Predictions of a model fitted to DFT for materials that may not exist (not first-principles results)

amorphous Ta34Se63S3 was studied in ML-r²SCAN (remark: a learned potential made the glass), where its ε(0) equals 16.5.